ML-DFT (r2SCAN) predicts that CdCu2Se3TeTh (Cm) has an electron polaron effective mass of 0.36 m₀.

ML-DFT (r2SCAN) gives BLaO4Sr (P21/c) an electron polaron effective mass of 1.8 m₀.

ML-r2SCAN+rVV10 and r2SCAN predicts that Sr5Sn3Te8 (R-3m) has an electron polaron effective mass of 0.36 m₀.

ML-DFT (r2SCAN) predicts that the lithium zirconium oxide Li8ZrO6 (P63cm) has an electron polaron effective mass of 5 m₀.

ML-r2SCAN+rVV10 and r2SCAN gives the strontium thorium sulfide Sr2ThS6 (P42/nmc) an electron polaron effective mass of 1.2 m₀.

ML-r2SCAN+rVV10 and r2SCAN gives the silver zinc indium sulfide Ag2ZnIn2S5 (C2221) an electron polaron effective mass of 0.15 m₀.

ML-DFT (r2SCAN) gives AlAs2O8Y (I-4m2) an electron polaron effective mass of 0.6 m₀.

ML-DFT (r2SCAN) predicts that AsCa2O7V (Cm) has an electron polaron effective mass of 14 m₀.